Surrogate-model predictions

IrGe4(10-11) [P3121]/GaN(100) [F-43m] interface
functional: ML-estimated r2SCAN+rVV10
remark: this method failed a lab check: work of separation
W_sep: 3.42 J m-2

W(110) [Im-3m]/ScPt3(100) [Pm-3m] interface
functional: ML-estimated r2SCAN+rVV10
W_sep: 5.15 J m-2

SiO2(001) [I-42d]/GeS(001) [Pnma] interface
functional: ML-estimated r2SCAN+rVV10
W_sep: 1.14 J m-2

NiSb(10-10) [P63/mmc]/Ca2ZnN2(110) [I4/mmm] interface
functional: ML-estimated r2SCAN+rVV10
remark: this method failed a lab check: work of separation
W_sep: 0.77 J m-2

Ca2Ge(011) [Pnma]/RbTmO2(10-14) [R-3m] interface
functional: ML-estimated r2SCAN+rVV10
W_sep: 1 J m-2

MgCl2(0001) [P-3m1]/Ag2SeO4(001) [Fddd] interface
functional: ML-estimated r2SCAN+rVV10
W_sep: 0.29 J m-2

Nb2C(01−12) covered by Sr(111)
functional: ML-estimated r2SCAN+rVV10
remark: this method has passed no lab check, and failed one on pairs that react
W_sep: 1.79 J m-2

I41/amd Mo2N(101) on Fm-3m Ir(110)
functional: ML-estimated r2SCAN+rVV10
W_sep: 5.99 J m-2

Pd20Te7(01-12) [R-3]/TiB(101) [Pnma] interface
functional: ML-estimated r2SCAN+rVV10
W_sep: 4.14 J m-2

Fm-3m VN(100) on Fm-3m NbN(100)
functional: ML-estimated r2SCAN+rVV10
W_sep: 1.54 J m-2

MnPt(001) [P4/mmm]/ZrCl2(0001) [R3m] interface
functional: ML-estimated r2SCAN+rVV10
remark: this method failed a lab check: work of separation
W_sep: 0.42 J m-2

YIr2(110) [Fd-3m]/Cs2PtC2(10-10) [P-3m1] interface
functional: ML-estimated r2SCAN+rVV10
remark: this method failed a lab check: work of separation
W_sep: 0.92 J m-2

NbN(10-10) [P-6m2]/FePt(101) [P4/mmm] interface
functional: ML-estimated r2SCAN+rVV10
W_sep: 1.96 J m-2

Ba(110) on MgCO3(10−14) (calcite structure)
functional: ML-estimated r2SCAN+rVV10
remark: this method failed a lab check: a work of adhesion's change between two substrates
W_sep: 0.69 J m-2

PtSi(011) [Pnma]/BaWO4(101) [I41/a] interface
functional: ML-estimated r2SCAN+rVV10
remark: this method failed a lab check: work of separation
W_sep: 0.84 J m-2

MoB(110) covered by Ca(001)
functional: ML-estimated r2SCAN+rVV10
remark: this method has passed no lab check, and failed one on pairs that react
W_sep: 2.3 J m-2